Learned estimates of DFT results for materials that may not exist.

We ran ML-r2SCAN meta-GGA on Na₃BaSi₃ (#12) and found that its estimated band gap is 0.0 eV.
We ran ML-r2SCAN meta-GGA on V3O2Se3 (C2/m) and found that its estimated band gap is 0.0 eV.
We ran ML-r2SCAN meta-GGA on LaYMgNi (#216) and found that its estimated band gap is 0.0 eV.
We ran ML-r2SCAN meta-GGA on Sr₂InSn₈ (#166) and found that its estimated band gap is 0.0 eV.